BaMnGe₂S₆ (space group C2/c, No. 15) | ML-r²SCAN+rVV10 | energy offset ΔE to the next same-spin valence band 0.021 eV
Np₃Se₅ (space group Pnma, No. 62) | ML-r2SCAN meta-GGA | energy offset ΔE to the next same-spin valence band 0.004 eV
CdGd₂F₈ (space group C2/m, No. 12) | ML-r2SCAN meta-GGA | energy offset ΔE to the next same-spin valence band 0.033 eV
TlZnCo₃O₈ (space group C2/m, No. 12) | ML-r²SCAN+U | energy offset ΔE to the next same-spin valence band 0.061 eV
NaFeAs₂O₇ (space group C2, No. 5) | ML-r²SCAN+U | energy offset ΔE to the next same-spin valence band 0.030 eV
Eu2Ni(SeO4)2(TeO3)2 (space group P-1) | ML-r²SCAN+U | energy offset ΔE to the next same-spin valence band 0.013 eV
Li₂MnSnTe₂S₂ (space group P1̄, No. 2) | ML-r2SCAN meta-GGA | energy offset ΔE to the next same-spin valence band 0.084 eV
KLiMnTe₂ (space group P3m1, No. 156) | ML-r²SCAN+rVV10 | energy offset ΔE to the next same-spin valence band 0.018 eV
SrGeCoO₅ (space group C2, No. 5) | ML-r²SCAN+U | energy offset ΔE to the next same-spin valence band 0.115 eV
NpO₂(BrO₃) (space group P1̄, No. 2) | ML-r²SCAN+rVV10 | energy offset ΔE to the next same-spin valence band 0.059 eV
RbAgPuSe₃ (space group Cmcm, No. 63) | ML-r²SCAN+rVV10 | energy offset ΔE to the next same-spin valence band 0.076 eV
NaCoF4 (space group P-4n2) | ML-r²SCAN+U | energy offset ΔE to the next same-spin valence band 0.004 eV